Machine-learning estimates:

ML-r²SCAN+rVV10 and r²SCAN run on AlSiAs (P3m1) finished: maximum thickness-mode electromechanical coupling coefficient k_t² = 0.01 %
ML-r2SCAN meta-GGA run on HfZrCdO5 (P-1, no. 2) finished: I_IR of the strongest band = 1506 km/mol
ML-r2SCAN meta-GGA run on Zr12TaFeN14 (Fmmm) finished: density of states at the Fermi energy = 0.295 per eV per atom
ML-r2SCAN meta-GGA run on Y4N2O3 (C2/m, no. 12) finished: vibrational zero-point energy = 58.6 meV per atom
ML-r2SCAN meta-GGA run on V3AlC2 (P63/mmc, no. 194) finished: specific heat capacity at constant volume c_V (T = 298 K) = 0.537 J/g·K
ML-r2SCAN meta-GGA run on MgTl2F8 (C2/m) finished: frequency of the strongest IR mode = 435 1/cm
ML-r2SCAN meta-GGA run on BaEr2CoO5 (P63) finished: energy offset of the next same-spin conduction band = 0.05 eV
ML-r2SCAN meta-GGA run on CaNiPd2Ga4 (R-3m) finished: first (lowest) plasmon energy = 13.8 eV
ML-r²SCAN+rVV10 run on Sc9Cd2Sb3S20 (Cm, no. 8) finished: vibrational free energy at 200 K = 19.0 meV per atom
ML-r2SCAN meta-GGA run on Ga6Co5Ge (Cmmm, no. 65) finished: logarithmic derivative of the magnetic moment with respect to volume = 2.56
ML-r²SCAN shifted to the HSE06 gap run on ZnGe3SbAs3O14 (P21, no. 4) finished: Abbe number V_d = 30.8
ML-r²SCAN+rVV10 shifted to the HSE06 gap run on SnMo2PbW2O16 (P21/c) finished: real part of the refractive index for E ∥ c at 589 nm = 2.27